Machine-learning estimates, not calculations

surrogate r2SCAN+rVV10 predicts that P63/mcm Ta5N6(0001) on P6/mmm ThNi2(0001) has a work of separation of 2.78 J/m².
surrogate r2SCAN+rVV10 gives tetragonal V₃B₂(201) covered by cubic PaAs(100) a work of separation of 2.92 J/m².
surrogate r2SCAN+rVV10 predicts that hexagonal Nb₃S₄(10-10) covered by trigonal Ti₆O(10-10) has a work of separation of 3.03 J/m².
surrogate r2SCAN+rVV10 predicts that Ti(0001) on MoB₂(10−14) (remark: this method has passed no lab check, and failed one on pairs that react) has a work of separation of 5.36 J/m².
surrogate r2SCAN+rVV10 predicts that Pnma GeSe(100) on I4/mmm Tb2O2Te(101) has a work of separation of 0.66 J/m².
surrogate r2SCAN+rVV10 gives cubic RbAu(110) covered by cubic ThRh₃(110) (remark: this method failed a lab check: work of separation) a work of separation of 1.7 J/m².
surrogate r2SCAN+rVV10 predicts that tetragonal BaTiO₃(100) covered by tetragonal Ti₄O₅(100) (remark: this method failed a lab check: work of separation) has a work of separation of 2.26 J/m².
surrogate r2SCAN+rVV10 predicts that Ti(0001) on PbF2(111) (fluorite structure) (remark: this method failed a lab check: a work of adhesion's change between two substrates) has a work of separation of 2.21 J/m².
surrogate r2SCAN+rVV10 gives orthorhombic FeAl₃Si₂(001) covered by trigonal Ag₂F(01-11) a work of separation of 2.48 J/m².
surrogate r2SCAN+rVV10 gives P6/mmm MgB2(10-11) on Pbcn FeAl3Si2(110) a work of separation of 2.6 J/m².
surrogate r2SCAN+rVV10 predicts that cubic LiAlGe(110) covered by tetragonal Bi₂O₂Se(103) has a work of separation of 1.45 J/m².
surrogate r2SCAN+rVV10 predicts that W(110) on Si-terminated Mo₅Si₃(110) (remark: this method has passed no lab check, and failed one on pairs that react) has a work of separation of 4.3 J/m².
surrogate r2SCAN+rVV10 gives trigonal BaMg₂P₂(10-11) covered by hexagonal Re(10-10) (remark: this method failed a lab check: work of separation) a work of separation of 1.95 J/m².
surrogate r2SCAN+rVV10 predicts that Pnma ZrGe(110) on P21/c Ca3WO6(010) (remark: this method failed a lab check: work of separation) has a work of separation of 2.1 J/m².
surrogate r2SCAN+rVV10 predicts that tetragonal ZrSiO₄(110) covered by hexagonal Mg(10-11) (remark: this method failed a lab check: work of separation) has a work of separation of 1.12 J/m².
surrogate r2SCAN+rVV10 predicts that I4/mmm TaNi2(112) on Fd-3m LaRu2(110) has a work of separation of 4.14 J/m².